ML estimates (not calculations)

Calculations on Hg4Ce3NpS8 (R-3m) with ML-r2SCAN+rVV10 yield an electron effective mass of 7 m0.

Calculations on RbPtO2 (Cmcm) with ML-r²SCAN yield an electron effective mass of 10 m0.

With ML-r²SCAN, we obtain for Li4ZrTiO6 (C2) an electron effective mass of 2.5 m0.

Calculations on Li4Zr3Cu6Se5S6 (C2/m) with ML-r²SCAN yield an electron effective mass of 0.9 m0.

With ML-r²SCAN, we obtain for Fr3MoH8 (I-42m) an electron effective mass of 1.2 m0.

With ML-r2SCAN+rVV10, we obtain for Rb2Se2SbAs (C2) an electron effective mass of 0.6 m0.

With ML-r2SCAN+U, we obtain for YSc6Fe3B2O18 (P-1) an electron effective mass of 31 m0.

With ML-r²SCAN, we obtain for Sr3Hf3P2O14 (R-3) an electron effective mass of 2.7 m0.